59.8ZrO2-11La2O3-11Ta2O5-18.3SiO2 glass (mol%) by ML-r2SCAN+rVV10 (remark: a learned potential made the glass) → density (d) 5.75 g/cc
crystalline NbTi on amorphous ZrO2 by ML-DFT (r2SCAN) (remark: a learned potential made the glass) → unrelaxed W_sep 4.21 J m-2
ThSiC2 in P212121, no. 19, evaluated at temperature T = 300 K by ML-DFT (r2SCAN) → lattice thermal conductivity without isotope scattering 6.0 W/mK
Ir3Ta deposited on a-SiO2 by ML-DFT (r2SCAN) (remark: a learned potential made the glass; this method failed a lab check) → EWF 4.56 eV
GaSnTaS5 in P21/c, no. 14 by ML-hybrid DFT (HSE06) → estimated VBM–CBM gap 1.03 eV
CuNiMn2Te4 in I-42m, no. 121, V_Cu (q = 0), in the copper-rich limit by ML-DFT (r2SCAN) → E_f 0.67 eV
68HfO2-32WO3 glass (mol%) by ML-DFT (r2SCAN) (remark: a learned potential made the glass) → static dielectric constant ε0 15.1
Sb2Te3(0001)/BaAl2O4(0001) by ML-r2SCAN+rVV10 (remark: this method failed a lab check) → separation work 0.36 J m-2